Wherever a method is named below, the value is a machine-learned estimate of what it would give, not a calculation or measurement. Some random noise has been added.

With the ML-estimated HSE06 functional, the E_bind (positive means attraction) for neutral pair from neutral constituents for B_Mg–Zr_Mg in MgO (No. 225) works out to about 2.0 eV.
Result for Se on O's site next to interstitial Zn in hexagonal La2O3 (P-3m1), ML-estimated HSE06 level, binding energy of the complex (energy cost of separating the pair) for neutral pair from neutral constituents: 0.2 eV.
Entry for Te on O's site next to interstitial F in rutile SnO2 (P42/mnm): ML-estimated HSE06 binding energy (isolated defects minus complex) for neutral pair from neutral constituents = 2.1 eV.
Note on the Re–Al complex (Re_N–Alᵢ) in Si₂N₂O (Cmc2₁): pairing energy (neutral defects, energy released on pairing) with ML-estimated HSE06 is 4.6 eV.
This section concerns a defect pair of Nb in an interstitial position and vanadium substituting for B in BN (boron nitride) (F$\bar{4}$3m), whose binding energy for neutral defects (isolated defects minus complex) in ML-estimated HSE06 is 1.6 eV.
Turning to the Re_Te substitutional defect paired with the Hf-on-Te substitution at nearest-neighbour distance in 1L-MoTe₂, the ML-estimated HSE06 binding energy (drop in energy from two distant neutral defects to one neutral pair) amounts to 1.49 eV.
We report the ML-estimated HSE06 complex binding energy (energy released on pairing) for neutral defects for Au on Ga's site next to vanadium on Ga's site in InGaZnO4 (P2/m, an ordered alloy) as 2.72 eV.
Applied to Zn on the Sn site next to As on the O site in tetragonal SnO, ML-estimated HSE06 gives the complex binding energy (energy released on pairing) for neutral pair from neutral constituents as about 0.7 eV.
When a defect pair of a carbon interstitial and substitutional copper on the zinc site in zinc(II) selenide is treated with ML-estimated HSE06, the pair binding energy (energy cost of separating the pair) for neutral pair from neutral constituents is about 1.85 eV.
For reference, the ML-estimated HSE06 E_b for neutral pair from neutral constituents (positive means attraction) for Fe incorporated on the Hf sublattice neighboring P incorporated on the O sublattice (FeHf–PO) in ordered Hf0.5Zr0.5O2 (Pc, monoclinic, modeled as an ordered alloy) is 4.7 eV.
As for the Sb-Ti pair (Sb_S–Ti_i) in molybdenite (moly disulfide) (P63/mmc), the complex binding energy for neutral pair from neutral constituents (positive means attraction) with ML-estimated HSE06 comes out at 0.99 eV.
The ML-estimated HSE06 value of the E_bind (neutral pair from neutral constituents, positive means attraction) for a substitutional vanadium impurity at the strontium site adjacent to silver at an interstitial site in antiferrodistortive SrTiO3 is 2.88 eV.
For an As dopant on a S site adjacent to the S vacancy in tungstenite (tungsten disulphide) (P6_3/mmc), ML-estimated HSE06 gives the binding energy (positive if they attract) (between neutral defects) as 0.5 eV.
The short answer is that the ML-estimated HSE06 E_bind for neutral pair from neutral constituents (energy released on pairing) for Cu on Ti's site next to interstitial W in rutile TiO2 (P42/mnm) is 6.2 eV.
At the ML-estimated HSE06 level, the pair binding energy (neutral pair from neutral constituents, positive if bound) for Co on Si's site next to W on Si's site in 4H-SiC (P63mc) is about 1.1 eV.
Entry for a P dopant on an O site paired with interstitial S (P_O–Sᵢ) in rutile germanium oxide: ML-estimated HSE06 E_b (neutral pair from neutral constituents, positive if bound) = about 1.56 eV.
In this work, the complex binding energy (neutral pair from neutral constituents, isolated defects minus complex) for N substituting for As neighboring W at an interstitial site in AlAs at the ML-estimated HSE06 level is 0.4 eV.
